Task: estimate the ML-hybrid DFT (HSE06) result for LiTlHgF4 in P21/m.
Answer: estimated band gap 3.58 eV

Q: What does ML-GW (G0W0@r2SCAN) give for Fr2Ca3Br8 in C2/m?
A: The estimated band gap is 7.28 eV.